Output of a DFT surrogate for possibly hypothetical materials (not calculations).

formula  symmetry  case  theory  remark  ε(+1/0) − Ev [eV]
tetragonal ordered Hg0.5Cd0.25Zn0.25S  I-42m  Cr_Zn  ML-r2SCAN with HSE06 band edges  further charges may be stable  1.11
rhombohedral CdGa4P4S  R3m  In_Cd  ML-r2SCAN with HSE06 band edges  further charges may be stable  2.22
monoclinic Na3Al2As3  P2_1/m  As_Al  ML-r2SCAN+rVV10 with HSE06 band edges  further charges may be stable  0.48
Ca2N2S  C2/c  N vacancy  ML-HSE06 hybrid DFT  further charges may be stable  1.37
BaPb2O3  P-3  Er on Pb's site  ML-HSE06 hybrid DFT  further charges may be stable; 4f levels left out  2.79
CaYCuTeSe2  Cmcm  Pm on Ca's site  ML-r2SCAN+rVV10 with HSE06 band edges  further charges may be stable; 4f levels left out  1.36
Mg2BeTe2Se  Cmc21  In on Mg's site  ML-DD-RSH-CAM  further charges may be stable  2.58
BaZn2O3  Immm  Tm on Ba's site  ML-HSE06 hybrid DFT  further charges may be stable; 4f levels left out  3.15